Estimates, from a fitted model

Columns: ML-estimated lattice parameter a [ångströms]; ML-estimated characteristic Debye temperature [K]; ML-estimated enthalpy of formation ΔH_f [eV/atom]; ML-estimated highest optical mode frequency [wavenumbers]
Ba₂ScTe₄Au [No. 123]: 6.04 174 -1.44 210
Zn₃HgO [No. 221]: 4.29 193 -0.44 300
Nd₃AgGeSe₇ [No. 173]: 10.2 227 -1.49 260
PrSiPd₃ [No. 221]: 4.46 245 -0.89 320
KEuTe2 [R-3m]: 4.76 153 -1.53 140
NiC₀.₉₆Al₀.₀₄O₃ [No. 167]: 4.73 627 -1.52 1400
NdBi2SbO7 [Fd-3m]: 9.3 343 -2.00 720
HfMoSe2O9 [I41/a]: 8.1 302 -1.85 980
CeCu₂.₂Si₁.₂₈S₀.₇₂ [No. 139]: 4.32 325 -0.76 400
CeNi₂Pd₂B [No. 191]: 4.59 329 -0.57 530
LaInI2 [Fm-3m]: 8.1 141 -1.32 130
Ce₀.₃₂Zr₁.₆₈Sb [No. 139]: 8.7 257 -0.88 250
VCo₄Bi₂ [No. 140]: 8.1 213 0.02 310
La3Fe2B2N3 [I4/mmm]: 3.80 363 -1.12 870
Cu₃Pt₀.₀₀₃Pd₀.₀₁₇N [No. 221]: 3.93 320 0.19 640
Dy₃InB [No. 221]: 4.66 240 -0.46 370